Output of a DFT surrogate for known or invented materials (not simulated directly):

Calculations on LiGe$_2$N$_3$ in #36 with ML-r2SCAN, quasi-harmonic to first order yield a mean linear thermal expansion at 300 K by r2SCAN of 5.7 10⁻⁶/K.
Calculations on EuBi$_3$O$_4$F$_4$ in #25 with ML-r2SCAN+rVV10 yield a mean electron mass of 24.0 electron masses.
With ML-r2SCAN, we obtain for a Hf$_3$Ge$_2$/ZnSe(001) stack an interface energy of 0.26 J/m².
With an ML model of a dielectric-dependent hybrid with spin–orbit coupling, we obtain for a KSb$_{0.5}$Ta$_{0.5}$O$_3$/SrTi$_{0.5}$Sn$_{0.5}$O$_3$ heterostructure, coherently strained to (001)-oriented SrTiO$_3$ (remark: this method failed a lab check) a hole barrier from the first layer into the second of -0.35 eV.
Calculations on Li$_2$Si$_{13}$C$_{13}$ in #156 with ML-r2SCAN, quasi-harmonic to first order yield a mean linear thermal expansion at 300 K by r2SCAN of 3.6 10⁻⁶/K.
With ML-r2SCAN, we obtain for Ca$_2$RhSi (100) in #2 a surface energy of 0.67 J/m².
With ML-r2SCAN, we obtain for ZrScAu$_4$Ga$_2$ in #166 an energy of formation of -0.55 eV per atom.
With ML-r2SCAN+rVV10, we obtain for Tl(0001) deposited on YPO$_4$(100) (remark: this method failed a lab check) a work of separation of 0.46 J/m².
Calculations on Mo(110) on YAlO3(010) (orthorhombic perovskite structure) with ML-r2SCAN+rVV10 with HSE06 band edges yield an electron barrier of 3.52 eV.
With an ML model of a dielectric-dependent hybrid with spin–orbit coupling, we obtain for a Ca$_{0.5}$Ba$_{0.5}$HfO$_3$/Y$_{0.5}$La$_{0.5}$ScO$_3$ heterostructure, coherently strained to (001)-oriented KNbO$_3$ (remark: this method failed a lab check) a hole barrier from the first layer into the second of -0.57 eV.
Calculations on BaSnTeO$_6$ in #149 with ML-r2SCAN yield a mean lattice thermal conductivity with one isotope of each element at 300 K by the Boltzmann equation in r2SCAN of 6.7 W/(m K).
Calculations on the (10-10) surface of AlSCl in P-3m1 with ML-r2SCAN+rVV10 yield an ionization potential of 7.43 eV.